These calculated values have been blurred a little, so none is exact.

With approximate r²SCAN+rVV10 with HSE06 band edges, the ΔEv (BaAl2Te4 relative to AgInO2) for the tetragonal BaAl2Te4(100)/rhombohedral silver indium oxide (01-12) heterojunction is about 1.39 eV.
Q: What is the approximate HSE Em along [0 0 1] for Ag diffusing interstitially in orthorhombic Si2N2O (Cmc21, q=+1)? A: about 0.46 eV.
For a system consisting of Ni diffusing interstitially in rhombohedral LiTaO3 (R3c, q=+2, unpaired electrons: 2), the approximate HSE Em in the (0 0 1) plane is about 1.8 eV.
The shift in band alignment of In0.5Al0.5As with respect to In0.5Ga0.5As for Cl as an interstitial at the interface of In0.5Al0.5As on In0.5Ga0.5As(001) (1.44×10¹⁴ per cm²), according to approximate HSE, is about -0.04 eV.
Estimated ΔEc (Bi2Se3 relative to PtSe2) for 1L-bismuth selenide/1L-platinum diselenide (approximate r²SCAN+rVV10 with HSE06 band edges): about -1.35 eV.
For the Nb_Ti–Al_Ti pair in anatase TiO2, the approximate r²SCAN pair binding energy for (Al_Ti–Nb_Ti)⁰ from Al_Ti⁻ + Nb_Ti⁺ (isolated defects minus complex) is -0.04 eV.
System: Ca on Al's site next to Si on Al's site in alpha-Al2O3 (R-3c); functional: approximate PBE0; pair binding energy for (Ca_Al–Si_Al)⁺ from Ca_Al⁰ + Si_Al⁺ (isolated defects minus complex): about 0.32 eV.
Modelling Se in place of Ge or Si at the interface of Ge on Si0.25Ge0.75(001) (1.59×10¹⁴ per cm²) (remark: the alloy is an ordered stand-in) with approximate HSE, one finds that the dopant energy in bulk Ge relative to bulk Si0.25Ge0.75 is 0.1 eV.
[approximate r²SCAN] The pair binding energy for (Sb_Ge–H_i)²⁺ from Sb_Ge⁺ + H_i⁺ (isolated defects minus complex) for the H_i–Sb_Ge pair in argutite (GeO2) is -0.71 eV.
